Task: estimate the ML-r2SCAN+rVV10 result for Fr4Tm3GaSe2S6 (space group R-3m).
Answer: mn* parallel to the (001) plane 0.3 m0

Q: What does ML-r2SCAN+rVV10 give for Rb3Tl3CaBr8 (space group R-3m)?
A: The mn* parallel to the (001) plane is 0.6 m0.

Task: estimate the ML-r2SCAN+rVV10 result for HgZnS2 (space group P3m1).
Answer: mn* parallel to the (001) plane 0.12 m0

Task: estimate the ML-r2SCAN result for Na5Pr4Hf4O16F (space group I-4).
Answer: mn* parallel to the (001) plane 0.6 m0

Task: estimate the ML-r2SCAN+rVV10 result for ordered Mg0.5Cd0.5S (space group P-3).
Answer: mn* parallel to the (001) plane 0.27 m0

Task: estimate the ML-r2SCAN+rVV10 result for Sc4In2S9 (space group P-3c1).
Answer: mn* parallel to the (001) plane 1.3 m0

Task: estimate the ML-r2SCAN+rVV10 result for ordered Rb1.5K0.5S (space group P-4m2).
Answer: mn* parallel to the (001) plane 0.4 m0

Q: What does ML-r2SCAN give for AcCuOS (space group P4/nmm)?
A: The mn* parallel to the (001) plane is 0.3 m0.